| Compound | Method | Remark | n-type Schottky barrier [eV] |
|---|---|---|---|
| Hf$_5$Si$_3$ on β-Ga$_2$O$_3$(001) | ML-r2SCAN with HSE06 band edges | this method failed a lab check | -0.1 |